Surrogate-model predictions

With ML-estimated HSE06 hybrid DFT, we obtain for a nearest-neighbor Mo<sub>Hf</sub>–La<sub>Hf</sub> pair in o-hafnium oxide (Pca2<sub>1</sub>, #29) a binding energy (positive if they attract) (Fermi level at the host's own trapped hole's level) of -0.12 eV.